Estimates for ideal, clean interfaces

| Compound | Method | Work of separation [J m⁻²] |
|---|---|---|
| Pm-3m LaPd3(111) on P6/mmm AlB2(10-12) | estimated r2SCAN+rVV10 | 2.85 |
| C49 ZrSi2(001) with a trigonal HfTe2(0001) overlayer | estimated r2SCAN+rVV10 | 0.61 |